The following values are all machine-learning estimates of the named functional's results, rather than calculations or measurements. Some random noise has been added.

System: Cd on Ge's site next to In on Ge's site in diamond-cubic Ge (Fd-3m); functional: surrogate HSE; pair binding energy (positive means attraction) for neutral defects: 0.6 eV.
The predicted minimum segregation energy (interface minus semiconductor interior, at the most favourable site) for interstitial Mn at an interface site in the osmium/SiGe(001) stack (remark: an idealized interface), using surrogate r²SCAN, is -2.0 eV.
Density functional theory with surrogate HSE puts the overall cluster binding energy (all species neutral, positive when more stable than the fully separated parts) for a vacancy whose nearest neighbours include one Te and two Bi in germanium at 5.75 eV.
The entry for a H–Te defect pair (H_O–Te_O) in rutile O2Ti records the surrogate HSE association energy (positive = bound) for neutral defects as -0.2 eV.
[surrogate HSE] The binding energy of the complex for neutral pair from neutral constituents (energy cost of separating the pair) for tungsten in an interstitial position next to arsenic substituting for silicon in zinc-blende SiGe (F-43m, cubic, an ordered alloy) is -0.14 eV.
The short answer is that the surrogate HSE pair binding energy for neutral defects (isolated defects minus complex) for the (H_Ge–Cl_i) defect complex in germanium is 2.4 eV.
For the tin(100)/rock salt-structured tantalum nitride (110) boundary decorated with S at a dose of 6.1e14 cm^-2 (remark: not checked against measurements), the surrogate r²SCAN impurity-modified work of separation is 0.34 J/m².
